A fitted model's guesses for materials that may not exist

We ran ML-r2SCAN meta-GGA on a (001)-oriented surface of Zr4Ta2Ge3Au6 (space group P2/m, no. 10) and found that its CO adsorption energy using the regularized-restored SCAN (r²SCAN) functional is -0.78 eV.

We ran ML-BEEF-vdW, on RPBE's structures on a (001)-oriented surface of Sr3Ru8Zn7P (space group P4mm, no. 99) and found that its H adsorption energy (BEEF-vdW) is -0.22 eV.

We ran an ML model of the study of adsorption in HSE06+D4 (starting from r2SCAN's structures) on the (11-20) surface of Sc11V8C19 (space group R3m) and found that its ΔE_F* (HSE06+D4) is -2.97 eV.

When a (001)-oriented surface of Ag2Si (space group I4/mmm, no. 139) is calculated with ML-RPBE, the RPBE ΔE_ads(*S) is -0.41 eV.

We ran an ML model of the study of adsorption in HSE06 (starting from r2SCAN's structures) on the (11-2) surface of AlZrAu4 (space group C2/m) and found that its HSE06 adsorption energy of S is -1.60 eV.

When a (010)-oriented surface of HfZr7Si4C2 (space group Amm2, no. 38) is calculated with ML-RPBE, the RPBE ΔE_ads(*H) is -0.84 eV.

We ran ML-RPBE on a (001)-oriented surface of ZrGe2Co3 (space group P4/mmm, no. 123) and found that its RPBE ΔE_ads(*N) is -1.10 eV.

We ran an ML model of the study of adsorption in HSE06 (starting from r2SCAN's structures) on a (110)-oriented surface of Fr2Co3Hg2F16 (space group Imma, no. 74) and found that its HSE06 adsorption energy of S is 1.03 eV.

When a (012)-oriented surface of Y3Zr4P5 (space group Pmmn, no. 59) is calculated with ML-RPBE, the RPBE-calculated adsorption energy E_ads for OH is -2.31 eV.

When a (10-10)-oriented surface of TaNiZn (space group P-62m, no. 189) is calculated with an ML model of the study of adsorption in HSE06 (starting from r2SCAN's structures), the HSE06 adsorption energy of H is -1.11 eV.

We ran ML-BEEF-vdW, on RPBE's structures on the (001) surface of Y2Sc3RuSn2 (space group P4/mmm) and found that its H adsorption energy (BEEF-vdW) is -0.13 eV.

We ran ML-RPBE on the (011) surface of KNa2PO4 (space group P21/c) and found that its RPBE ΔE_ads(*H) is 1.12 eV.

We ran ML-r2SCAN meta-GGA on a (211)-oriented surface of NbO2 (space group Im-3m, no. 229) and found that its ΔE_O* (r2SCAN) is -1.54 eV.

We ran an ML model of the study of adsorption in HSE06+D4 (starting from r2SCAN's structures) on the (100) surface of Mn3Si (space group Fm-3m) and found that its ΔE_H* (HSE06+D4) is -0.77 eV.

We ran ML-BEEF-vdW, on RPBE's structures on a (110)-oriented surface of BaRh2As2 (space group I4/mmm, no. 139) and found that its H adsorption energy (BEEF-vdW) is -0.05 eV.

We ran ML-RPBE on a (010)-oriented surface of Na2EuZnSb2 (space group Pmc21, no. 26) and found that its RPBE ΔE_ads(*C) is 4.34 eV.